Machine-learning estimates, not calculations

4H-carborundum [No. 186], vacancy-assisted diffusion of substitutional zirconium on carbon sites, q=0 by surrogate r²SCAN => migration barrier 5.8 eV
hafnium(IV) silicate (HfSiO₄) [No. 141], nickel–silicon defect pair (Niᵢ–Siᵢ) by ML-predicted HSE06 (remark: shallow levels aren't counted) => (0/2-) defect level above the top of the valence band 5.57 eV
GaN [P63mc], Ru migration by the interstitial mechanism, wurtzite, charge +4 by ML-predicted r²SCAN => migration barrier 1.94 eV
β-Ga2O3 [C2/m], S on O's site next to interstitial Ni by ML-HSE06 (remark: shallow levels aren't counted) => (4+/2+) defect level below the bottom of the conduction band 3.14 eV